Surrogate-model predictions

hexagonal Cd(0001)/orthorhombic BaZnF4(110)
functional: ML-r2SCAN+rVV10
remark: this method failed a lab check: work of separation
separation work: 0.36 J/m²

trigonal CaMg2As2(0001)/hexagonal ZnS(0001)A
functional: ML-r2SCAN+rVV10
separation work: 0.46 J/m²

hexagonal ZrB2(0001)/rhombohedral YOF(0001)
functional: ML-r2SCAN+rVV10
remark: this method failed a lab check: work of separation
separation work: 0.82 J/m²

Pm-3m PdCu3(110) on F-43m ZnTe(110)
functional: ML-r2SCAN+rVV10
remark: this method failed a lab check: work of separation
separation work: 1.56 J/m²

R-3m As(0001) on P63/mcm Zr5Al3C(10-10)
functional: ML-r2SCAN+rVV10
separation work: 2 J/m²

tetragonal ZnSnAs2(110)/tetragonal ZnSnP2(110)
functional: ML-r2SCAN+rVV10
separation work: 1.75 J/m²

orthorhombic BaGeO3(001)/trigonal BaSb2O6(11-20)
functional: ML-r2SCAN+rVV10
separation work: 1.04 J/m²

P-6m2 WN(0001) on Pm-3m Ni3Si(100)
functional: ML-r2SCAN+rVV10
separation work: 6.38 J/m²